Estimates for ideal, clean interfaces

{"compound": "hexagonal Nb3Te4(10-10) with a cubic V3Sb(100) overlayer", "method": "estimated r2SCAN+rVV10", "interface separation energy [J/m^2]": 1.99}
{"compound": "tetragonal LaOBr(001) with a SnSe(010) [Cmcm] overlayer", "method": "estimated r2SCAN+rVV10", "interface separation energy [J/m^2]": 0.32}
{"compound": "P63/mmc Ti(0001) on R-3m Sr2NI(0001)", "method": "estimated r2SCAN+rVV10", "remark": "this method failed a lab check: work of separation", "interface separation energy [J/m^2]": 0.85}
{"compound": "cubic Nb3Al2C(100) with a tetragonal FePt(001) overlayer", "method": "estimated r2SCAN+rVV10", "interface separation energy [J/m^2]": 4.29}